Machine-learning estimates, not calculations

Calculations on cubic MgPd(100) on trigonal PtS2(0001) with ML-estimated r2SCAN+rVV10 (remark: this method failed a lab check: work of separation) yield a work of separation of 1.53 J/m².
Calculations on tetragonal Zr3Te(110) on perovskite PrScO3(001) with ML-estimated r2SCAN+rVV10 (remark: this method failed a lab check: work of separation) yield a work of separation of 2.06 J/m².
Calculations on rhombohedral TlErS2(0001) on hexagonal Nd2O3(01-11) with ML-estimated r2SCAN+rVV10 yield a work of separation of 0.45 J/m².
Calculations on orthorhombic LaRh(001) on orthorhombic MoO3(100) with ML-estimated r2SCAN+rVV10 (remark: this method failed a lab check: work of separation) yield a work of separation of 2.83 J/m².
Calculations on Fd-3m YPt2(110) on Pm-3m ErMg(110) with ML-estimated r2SCAN+rVV10 yield a work of separation of 3.43 J/m².
Calculations on Ga(010) on ZrO2(210) (polar orthorhombic hafnia structure) with ML-estimated r2SCAN+rVV10 (remark: this method failed a lab check: a work of adhesion's change between two substrates) yield a work of separation of 0.84 J/m².
With ML-estimated r2SCAN+rVV10, we obtain for cubic La(111) on cubic CoGa(110) a work of separation of 2.77 J/m².
With ML-estimated r2SCAN+rVV10, we obtain for tetragonal Hf3Te2(001) on monoclinic Li3TaO4(001) (remark: this method failed a lab check: work of separation) a work of separation of 0.34 J/m².
Calculations on cubic Rb2PtCl6(100) on M'-GdTaO4(11-1) with ML-estimated r2SCAN+rVV10 yield a work of separation of 0.3 J/m².
With ML-estimated r2SCAN+rVV10, we obtain for Ta2C(0001) with a Tl(0001) overlayer (remark: this method has passed no lab check, and failed one on pairs that react) a work of separation of 2.28 J/m².
Calculations on trigonal Co2AlSi2(0001) on rhombohedral CdCl2(0001) with ML-estimated r2SCAN+rVV10 (remark: this method failed a lab check: work of separation) yield a work of separation of 0.26 J/m².
Calculations on P63/mmc Ru(0001) on P4/ncc Sr3SiO5(101) with ML-estimated r2SCAN+rVV10 (remark: this method failed a lab check: work of separation) yield a work of separation of 1.61 J/m².
Calculations on NiAs-type RhTe(10-10) on cubic V3Sb(110) with ML-estimated r2SCAN+rVV10 yield a work of separation of 3.87 J/m².
With ML-estimated r2SCAN+rVV10, we obtain for 4H SiC(0001)B on hexagonal MoTe2(0001) a work of separation of 0.61 J/m².
With ML-estimated r2SCAN+rVV10, we obtain for tetragonal Ta5Ge3(101) on rhombohedral Ba3As2O8(0001) (remark: this method failed a lab check: work of separation) a work of separation of 1.02 J/m².
With ML-estimated r2SCAN+rVV10, we obtain for hexagonal Ru(0001) on monoclinic Ti8Se3(20-1) a work of separation of 4.94 J/m².
With ML-estimated r2SCAN+rVV10, we obtain for P42/mnm MoO2(101) on Fd-3m LaRh2(111) a work of separation of 2.78 J/m².
Calculations on Fm-3m ThSe(100) on Pnma Ni2Ge(100) with ML-estimated r2SCAN+rVV10 yield a work of separation of 2.24 J/m².
Calculations on tetragonal Nb5Se4(100) on rhombohedral Sr2NI(0001) with ML-estimated r2SCAN+rVV10 (remark: this method failed a lab check: work of separation) yield a work of separation of 0.52 J/m².
With ML-estimated r2SCAN+rVV10, we obtain for trigonal Ag2F(01-11) on rhombohedral Pt3Te4(0001) a work of separation of 0.8 J/m².
With ML-estimated r2SCAN+rVV10, we obtain for orthorhombic CaTi2O4(010) on MAX-phase Ti2AlN(0001) a work of separation of 4.28 J/m².
With ML-estimated r2SCAN+rVV10, we obtain for monoclinic Pd5B2(100) on rhombohedral NaNO3(10-11) (remark: this method failed a lab check: work of separation) a work of separation of 0.63 J/m².
Calculations on Pm-3m LaPd3(111) on P63/mmc NiSb(0001) with ML-estimated r2SCAN+rVV10 yield a work of separation of 2.81 J/m².
Calculations on tetragonal LaOCl(001) on tetragonal Ba2ZnN2(001) with ML-estimated r2SCAN+rVV10 yield a work of separation of 0.46 J/m².